Calculated results with some random noise added

Calculations on In on Sn's site next to In on Sn's site in rutile SnO2 in P42/mnm with approximate HSE06 yield a binding energy for In_Sn(-1) + In_Sn(0) → In_Sn–In_Sn(-1) of -0.08 eV.
With approximate r2SCAN, we obtain for Si interstitial, q = +4 in wurtzite AlN (remark: r2SCAN's barrier changed by +0.40 eV from the smaller supercell to the larger, so it may not be converged in the cell's size) a long-range migration barrier (within the (0 0 1) plane) of 2.77 eV.
Calculations on the first-neighbour pair formed by the F-on-C substitution and the Mg-on-Si substitution in 4H-SiC with approximate HSE06 yield a thermodynamic charge transition level (+1/-1) from the valence band of 1.84 eV.
With approximate HSE06, we obtain for Mg on Hf's site next to Si on Hf's site in Hf0.5Zr0.5O2 in hafnia's polar orthorhombic form, with Hf and Zr in alternate (001) planes (remark: some electrons of Mg_Hf–Si_Hf(-4) may be the host's own; Mg_Hf–Si_Hf(-4) may not be converged) a (-2/-4) level measured from the valence band maximum of 5.01 eV.
With approximate HSE06, we obtain for Mg substituting for Al in the first coordination shell of an extra Cu atom between lattice sites in α-Al2O3 in R-3c (remark: Mg_Al–Cu_i can rearrange into a lower defect) a binding energy associated with Mg_Al(-1) + Cu_i(+2) → Mg_Al–Cu_i(+1) of 1.31 eV.
With approximate HSE06, we obtain for the V_O-V_O pair in hexagonal La2O3 a pair binding energy at total charge 0 of 0.05 eV.
With approximate HSE06, we obtain for the 1NN complex of the P-on-N substitution with one Fe atom in place of a host Ga atom in wurtzite GaN an energy of the 0/-1 transition below the conduction band bottom of 0.93 eV.
Calculations on Mg on Ga's site next to Zn on Ga's site in zinc-blende GaAs with approximate HSE06 (remark: Mg_Ga–Zn_Ga(-1) may not be converged) yield a -1/-2 level, VBM-referenced of 0.1 eV.
Calculations on the As interstitial with charge -1 in GaP in F-43m (zinc-blende) with approximate HSE06 yield a hopping barrier for long-range diffusion (in all three dimensions) of 1.07 eV.
With approximate HSE06, we obtain for a complex of W substituting for Hf and substitutional Mg on the Hf site at nearest-neighbour separation in monoclinic HfO2 (remark: the host may rearrange around Mg_Hf–W_Hf(+2); the host may rearrange around Mg_Hf(+2)) a binding energy when E_F lies at the host's own trapped hole's level of -0.33 eV.
With approximate HSE06, we obtain for the F_O-Mg_In pair in bixbyite In2O3 a binding energy with pair and constituents neutral of 2.43 eV.
Calculations on yttrium replacing a zirconium atom beside germanium replacing a zirconium atom in monoclinic ZrO2 in P21/c with approximate HSE06 (remark: the host may rearrange around Ge_Zr–Y_Zr(+1)) yield an energy of the +1/0 transition above the valence band top of 1.04 eV.
Calculations on the N-on-O substitution as a nearest neighbour of S substituting for O in wurtzite ZnO in P63mc with approximate HSE06 (remark: N_O–S_O can rearrange into a lower defect) yield a binding energy (positive if they attract) (N_O(+1) + S_O(0) → N_O–S_O(+1)) of 0.74 eV.
Calculations on interstitial Ge carrying total charge +2 in C (diamond-cubic) with approximate r2SCAN yield a migration barrier (in all three dimensions) of 5.44 eV.
Calculations on substitutional Mg on the Ga sublattice beside substitutional Ge on the Ga sublattice in β-Ga2O3 with approximate HSE06 yield a binding energy for Ge_Ga(+1) + Mg_Ga(0) → Ge_Ga–Mg_Ga(+1) of 0.38 eV.
With approximate r2SCAN, we obtain for Ga migration by the interstitial mechanism in BeO in P63mc (wurtzite, charge +3) a migration barrier (within the (0 0 1) plane) of 2.34 eV.
With approximate HSE06, we obtain for Mg substituting for Si immediately neighbouring a single Mg atom replacing Si in α-quartz SiO2 (remark: Mg_Si–Mg_Si can rearrange into a lower defect; the host may rearrange around Mg_Si(0)) an energy lowering upon pairing, Mg_Si(0) + Mg_Si(0) → Mg_Si–Mg_Si(0) of 4.34 eV.
Calculations on the F interstitial in Rh (fcc) with approximate r2SCAN yield a diffusion barrier (in all three dimensions) of 0.78 eV.
With approximate HSE06, we obtain for mobile interstitial Pt carrying total charge 0 in CaF2 (fluorite-type) a migration barrier (in all three dimensions) of 0.82 eV.
Calculations on vacancy-mediated F_O (V_O partner) in charge state +3 in LiTaO3 in R3c (rhombohedral) with approximate HSE06 (remark: The guest and the vacancy have formal charges of one sign, so they may repel, and be kept together only by the definition) yield a hopping barrier for long-range diffusion (in all three dimensions) of 1.28 eV.
Calculations on an empty Ti lattice site immediately neighbouring Nb substituting for Ti in anatase TiO2 with approximate HSE06 yield a binding energy of the pair in charge state -3 of 0.82 eV.
Calculations on Ga replacing a Mg atom paired with a N atom occupying an O site in MgO in Fm-3m with approximate HSE06 yield a binding energy of the neutral pair of 4.46 eV.
With approximate HSE06, we obtain for H at an interstitial site and Se substituting for Si on neighbouring sites in diamond cubic Si in Fd-3m a binding energy (positive if they attract) (Se_Si(+1) + H_i(-1) → Se_Si–H_i(0)) of 1.74 eV.
Calculations on the 1NN complex of substitutional Mg on the In site with a vacant In site in zinc-blende InP with approximate HSE06 (remark: Mg_In–v_In(0) can rearrange into a lower defect; the host may rearrange around Mg_In–v_In(0); Mg_In–v_In can rearrange into a lower defect; v_In(0) can rearrange into a lower defect; the host may rearrange around v_In(0); v_In can rearrange into a lower defect) yield a binding energy, neutral complex from neutral partners of 1.54 eV.